Estimates for ideal, clean interfaces

compound  functional  remark  W_sep [J m-2]
film of Be(0001) on BN(110) (zinc blende structure)  ML-r2SCAN+rVV10  this method failed its lab check  1.5
AuSn(10-11)/Au(100)  ML-r2SCAN+rVV10  -  1.9
Li(100)/ScPd3(100)  ML-r2SCAN+rVV10  -  2.7
MgAu(110)/Ag2ZnSnS4(001)  ML-r2SCAN+rVV10  this method failed a lab check: work of separation  1
F-43m GaP(100) on Cmcm Gd3NbO7(010)  ML-r2SCAN+rVV10  -  1
YZn(100)/Ni2Si(100)  ML-r2SCAN+rVV10  -  4
LaRh(111)/Au(111)  ML-r2SCAN+rVV10  -  2.4
Nb3Te4(10-10)/YB2(10-10)  ML-r2SCAN+rVV10  -  2.6
Pm-3m Ni3Si(110) on R-3m CuInO2(11-20)  ML-r2SCAN+rVV10  this method failed a lab check: work of separation  2.6
Fd-3m HfMo2(110) on Pnnm In4Te3(010)  ML-r2SCAN+rVV10  this method failed a lab check: work of separation  2
FeP2(101)/MgAl2Se4(0001)  ML-r2SCAN+rVV10  -  0.3
R-3m Bi3Se4(0001) on Pnna GeAsSe(001)  ML-r2SCAN+rVV10  this method failed a lab check: work of separation  0.3
film of Be(0001) on WSi-terminated W5Si3(110) (W5Si3 structure)  ML-r2SCAN+rVV10  this method has passed no lab check, and failed one on pairs that react  4.2
CoPt(001)/BaSe(100)  ML-r2SCAN+rVV10  this method failed a lab check: work of separation  1.3
RuAl(111)/TlAgTe(001)  ML-r2SCAN+rVV10  this method failed a lab check: work of separation  2.4
P213 PtAl(110) on P4/mbm Nb3Si2(100)  ML-r2SCAN+rVV10  -  4.2